Estimated by a model fitted to DFT

ML-predicted HSE06 run on corundum (Al2O3), 1NN complex of substitutional Ag on the Al site with Ca substituting for Al (remark: shallow levels aren't counted) finished: transition level below conduction band (+1/0) = 7.36 eV
estimated HSE06 run on cubic Y2O3 (space group Ia-3), Be on Y's site next to interstitial N (remark: shallow levels aren't counted) finished: transition level below conduction band (-2/-3) = 1.19 eV
estimated HSE06 run on Hf0.5Zr0.5O2 in hafnia's polar orthorhombic form, with Hf and Zr in alternate (001) planes, Mn_Hf-Se_O complex (remark: shallow levels aren't counted) finished: CBM-referenced depth of ε(+7/+5) = 4.98 eV
ML-predicted HSE06 run on monoclinic HfO2 (space group P21/c), Te_O-N_i pair (remark: shallow levels aren't counted) finished: ε(+3/+1) measured down from the conduction band edge = 3.82 eV
ML-estimated HSE06 run on alpha-quartz GeO2 (space group P3121), La on the Ge site beside Cu substituting for Ge (remark: shallow levels aren't counted) finished: ε(-2/-3) measured down from the conduction band edge = 1.05 eV
ML-HSE06 run on zinc-blende GaAs, interstitial Mn beside Ta at a Ga site (remark: shallow levels aren't counted) finished: distance of the +3/+2 level below the conduction band = 1.23 eV
estimated HSE06 run on HfSiO4 (space group I41/amd), yttrium on the hafnium site beside a Nb_Hf substitution (remark: shallow levels aren't counted) finished: ε(+1/0) measured down from the conduction band edge = 7.17 eV
ML-predicted HSE06 run on 4H-silicon carbide, pair made of substitutional Ge on the Si site and a vanadium interstitial (remark: shallow levels aren't counted) finished: E_CBM - E(+/0) = 0.83 eV